These calculated values have been blurred a little, so none is exact

| crystal | space group | system | method | remark | migration barrier (in all three dimensions) [eV] |
|---|---|---|---|---|---|
| TiO2 | I41/amd | Mo atom at an interstitial site in the +4 charge state, anatase | approximate r2SCAN | If the spin changes on the way, to 2 unpaired electrons, the barrier in r2SCAN could be as low as 1.45 eV; If the spin changes on the way, to 2 unpaired electrons, the barrier in HSE06 could be as low as 1.45 eV | 1.46 |